# Output of a DFT surrogate for real and hypothetical materials (not first-principles results)

MgNiSb (magnesium nickel antimonide) (No. 216), Mg and Sb on each other's sites, charge: 0 by ML-r²SCAN -> site-exchange energy for two neighboring atoms 2.09 eV